Neural-network predictions for known or invented materials

ML-r2SCAN with HSE06 band edges run on VPd3 on Ge(001) (remark: this method failed a lab check) finished: ΦBn = 0.63 eV
ML-r2SCAN with HSE06 band edges run on ScRu/ZnS(110) contact (remark: this method failed a lab check) finished: ΦBn = 0.99 eV
ML-r2SCAN with HSE06 band edges run on ZrGe on GaN(10-10) (remark: this method failed a lab check) finished: ΦBn = 0.77 eV
ML-r2SCAN with HSE06 band edges run on ZrRu on CdS(000-1) (remark: this method failed a lab check) finished: ΦBn = 0.34 eV
ML-r2SCAN with HSE06 band edges run on Ru2B3/c-BN(001) contact (remark: this method failed a lab check) finished: ΦBn = 3.14 eV
ML-r2SCAN with HSE06 band edges run on IrTe2/4H-SiC(000-1) contact (remark: this method failed a lab check) finished: ΦBn = 1.64 eV
ML-r2SCAN with HSE06 band edges run on Hf2Ga3/Si(111) contact, with Be segregated at the interface (remark: this method failed a lab check) finished: ΦBn = 0.43 eV
ML-r2SCAN with HSE06 band edges run on TaIr/Ga2AsP(001) contact (remark: this method failed a lab check) finished: ΦBn = 0.93 eV
ML-r2SCAN with HSE06 band edges run on Li/ZnO(000-1) contact (remark: this method failed a lab check) finished: ΦBn = -0.33 eV
ML-r2SCAN with HSE06 band edges run on YIr/Si(100) contact (remark: this method failed a lab check) finished: ΦBn = 0.22 eV
ML-r2SCAN with HSE06 band edges run on Pt2Te3/SiGe(100) contact (remark: this method failed a lab check) finished: ΦBn = 0.79 eV
ML-r2SCAN with HSE06 band edges run on CoGa3 on ZnO(10-10) (remark: this method failed a lab check) finished: ΦBn = -0.08 eV